BaSe2In2 (space group I4/mmm, tetragonal)
functional: ML-r²SCAN
unscreened intraband plasma energy: 3.06 eV